Estimated by a model fitted to DFT

formula & space group & system & functional & migration barrier [eV] \\
\hline
LiTaO3 & R3c & Ru migration by the interstitial mechanism, rhombohedral, charge +2 & ML-DFT-r2SCAN & 2.52 \\
HfO2 & P21/c & N migration by the interstitial mechanism, monoclinic, charge -1 & surrogate DFT-r2SCAN & 1.85 \\